This document contains no calculations or measurements, only machine-learned estimates of what each named method would give. Some random noise has been added.

The ML-predicted HSE06 value of the defect-pair binding energy (all species neutral, positive for attraction) for the nearest-neighbour pair of Au at a site normally held by Ca and S at an interstitial site in fluorite CaF2 is 3.4 eV.
For a system consisting of a defect pair in zinc-blende AlAs with a single F interstitial next to a single P atom replacing As, the ML-predicted HSE06 binding energy (neutral pair relative to its separate neutral parts, positive if bound) is 0.7 eV.
When the Cu interstitial adjacent to substitutional Se on the O site in anatase TiO2 is treated with ML-predicted HSE06, the binding energy (cost of moving the two defects far apart, all species neutral) is 0.6 eV.
The value we adopt for the ML-predicted HSE06 association energy (energy released on pairing, with all species neutral) of a pair of adjacent defects in ZnS (F-43m) comprising the Zn interstitial and the Co_Zn substitutional defect is 1.4 eV.
For the defect binding energy (pair and separate parts all uncharged, positive means bound) of the C-on-O substitution as a nearest neighbour of Au at an interstitial site in hafnon, HfSiO4, ML-predicted HSE06 yields 2.17 eV.
The binding energy (cost of moving the two defects far apart, all species neutral) that ML-predicted HSE06 assigns to the first-neighbour pair formed by an extra Ni atom on the monolayer and an adsorbed Na atom in monolayer MoTe2 is 1.44 eV.
[ML-predicted HSE06] The pair binding strength (energy by which the neutral pair lies below its separate neutral constituents) for the 1NN complex of one Al atom in an interstitial position with the W-on-Si substitution in 3C-SiC is about 2.1 eV.
Q: What is the ML-predicted HSE06 binding energy (cost of moving the two defects far apart, all species neutral) for a defect pair in InP (F-43m) with Ag substituting for In next to Ru substituting for In? A: 0.2 eV.
For the pairwise binding energy of θ-Al2O3 with the N_i defect sitting right next to an extra Cl atom between lattice sites (remark: all defects neutral), ML-predicted HSE06 yields 1.6 eV.
Going by ML-predicted HSE06, the neutral-state binding energy for a pair of adjacent defects in Si2N2O comprising an extra Co atom between lattice sites and the Fe_N substitutional defect should be 3.72 eV.
Density functional theory with ML-predicted HSE06 puts the binding energy for a pair of adjacent defects in Hf0.5Zr0.5O2 in hafnia's polar orthorhombic form, with Hf and Zr in alternate (001) planes comprising Ca at a site normally held by Zr and the Pt interstitial (remark: all defects neutral) at 5.51 eV.
If you need the pairing energy (isolated neutral defects minus neutral pair, positive if bound) for the Bi-on-F substitution and Sb substituting for F side by side in CaF2 (Fm-3m), ML-predicted HSE06 gives 2.43 eV.
Method: ML-predicted HSE06; property: complex binding energy (sum of the two neutral formation energies minus that of the neutral pair); structure: a defect pair in GaP (F-43m) with one Cl atom in an interstitial position next to the Bi-on-Ga substitution; value: 1.5 eV.
